Estimated by a model fitted to DFT

Tb(0001) with a Hf₅Te₄(110) overlayer
functional: surrogate r2SCAN+rVV10
work of separation: 1.87 J/m²

Sr(001)/LiNbO₃(112̄0)
functional: surrogate r2SCAN+rVV10
remark: this method failed a lab check: a work of adhesion's change between two substrates
work of separation: 1.48 J/m²

Nb(100) with a TmMg(110) overlayer
functional: surrogate r2SCAN+rVV10
work of separation: 2.9 J/m²

PrPt₂(100) with a ZrGe₂(010) overlayer
functional: surrogate r2SCAN+rVV10
work of separation: 3.42 J/m²